Properties predicted by machine learning for possibly hypothetical materials (not simulated directly):

We ran ML-r2SCAN+rVV10 on P63/mmc NbSe2(0001) on P42/mnm V8N(210), fit 4 (remark: this method failed a lab check) and found that its work of separation is 2.87 J/m².